At the ML-r2SCAN level, amorphous Cu50Ni50 (remark: a learned potential made the glass) shows a density ρ of 9.01 g/cm³.

According to ML-r²SCAN+rVV10, As$_{44}$S$_{35}$Te$_{11}$Ge$_{10}$ glass (remark: a learned potential made the glass) has a density ρ of 3.93 g/cm³.

According to ML-r2SCAN, Co$_{73}$P$_{15}$Fe$_{12}$ glass (remark: a learned potential made the glass) has a density ρ of 8.17 g/cm³.

According to ML-r²SCAN+rVV10, Se$_{60}$Ge$_{17}$Te$_{14}$Fe$_9$ glass (remark: a learned potential made the glass) has a density ρ of 4.51 g/cm³.

At the ML-r²SCAN+rVV10 level, ZnO-In$_2$O$_3$-Al$_2$O$_3$ glass (molar ratio 82.4:11.2:6.5) (remark: a learned potential made the glass) shows a density ρ of 5.58 g/cm³.

At the ML-r²SCAN+rVV10 level, Al$_2$O$_3$-La$_2$O$_3$ glass (molar ratio 97:3) (remark: a learned potential made the glass) shows a density ρ of 3.31 g/cm³.

According to ML-r2SCAN, Ni$_{55}$Fe$_{31}$Ta$_{14}$ glass (remark: a learned potential made the glass) has a density ρ of 10.36 g/cm³.

At the ML-r²SCAN+rVV10 level, ZrO$_2$-Nb$_2$O$_5$-HfO$_2$ glass (molar ratio 64:14.3:21.7) (remark: a learned potential made the glass) shows a density ρ of 6.03 g/cm³.